Output of a DFT surrogate for possibly hypothetical materials:

trigonal Sr₅Ta₄O₁₅(101̄4) slab [P3̄c1] by ML-r2SCAN meta-GGA -> DFT-r2SCAN adsorption energy of atomic nitrogen 2.1 eV
orthorhombic Ti₂ZnIn₂(110) slab [Cmmm] by ML-RPBE -> DFT (RPBE) adsorption energy for Cl* -1.7 eV